V₅Si₃ deposited on ZnO(0001) by ML-r2SCAN with HSE06 band edges (remark: this method failed a lab check) => n-type SBH -0.67 eV
Ni3Ag [Pm-3m], Ni migration by the interstitial mechanism, path: the easiest by ML-r2SCAN on a learned potential's paths => migration energy 0.26 eV
amorphous Zn₄₃Bi₂₉Se₂₈ by ML-r2SCAN with HSE06's shift (remark: a learned potential made the glass; this method failed a lab check) => predicted Tauc optical gap 1.05 eV
tetragonal Ba₃Hf₂O₇ (barium hafnium oxide) [I4/mmm] by ML-r2SCAN, quasi-harmonic to first order => r2SCAN-calculated average linear thermal expansivity at T = 300 K 8.3 ppm/K
BL CoHCl₂ by ML-r2SCAN+rVV10 (remark: this method failed a lab check) => work of separation 0.225 J/m²
orthorhombic Th₇TaZn₇Si₂₁Rh₂ [Pmm2] by ML-r²SCAN => resistivity ρ at 300 K 49 μΩ-cm
orthorhombic MgMn₂Se₃ (magnesium manganese selenide) [Immm] by ML-r2SCAN, averaged at 300 K, over all directions => ⟨mh*⟩ 0.61 m₀
Bi12TeO20 [I23] by ML-r²SCAN => static εr 49.4
monoclinic Er₃FeSi₃ (erbium iron silicide) [C2/m], iron–erbium anti-site defect pair, charge: 0 by ML-r²SCAN => antisite pair formation energy (nearby sites) 3.35 eV
orthorhombic intermetallic Ca₆IrCr₅ [Cmmm] by ML-r²SCAN => predicted Eg 0.00 eV
orthorhombic Ti₂CuSi₄ (titanium copper silicide) [Cmcm], (111) slab by ML-r²SCAN => work function 4.40 eV
hexagonal yttrium (Y) [P6₃/mmc], dilute limit of Mg doping by ML-r²SCAN => solution enthalpy referenced to the pure solute element -0.05 eV
amorphous 37Al₂O₃·50.7ZrO₂·12.3SiO₂ by ML-r2SCAN with HSE06's shift (remark: a learned potential made the glass; this method failed a lab check) => predicted Tauc optical gap 5.49 eV
orthorhombic Ba₂InBi₂F (barium indium bismuth fluoride) [P2₁2₁2₁], (100) slab by ML-r2SCAN+rVV10 => IP 3.50 eV
In₀.₁₈₇₅Al₀.₈₁₂₅As₀.₃₁₂₅Sb₀.₆₈₇₅/AlAs₁₋ₓSbₓ (x = 0.4375) heterojunction (substrate: InAs(001)) by ML-HSE06 with spin–orbit coupling (remark: this method failed a lab check) => conduction band offset ΔEc (positive if lower in the first layer) -0.31 eV
cubic intermetallic Nb₆GaSn [Pm3̄], (110) slab by ML-r²SCAN => surface energy γ 2.15 J/m²